K3ZnBr5 [I4/mcm] by ML-hybrid DFT (HSE06) -> predicted band gap Eg 4.84 eV
triclinic Ag3CrRu2(TeO4)6 [P-1, no. 2] by ML-hybrid DFT (HSE06) -> predicted band gap Eg 1.32 eV